| formula | symmetry | system | method | formation energy E<sub>f</sub> [eV] |
|---|---|---|---|---|
| orthorhombic Ho<sub>4</sub>Ni<sub>13</sub>C<sub>4</sub> | No. 65 | neutral C vacancy, C-rich | ML-DFT-r2SCAN | 0.74 |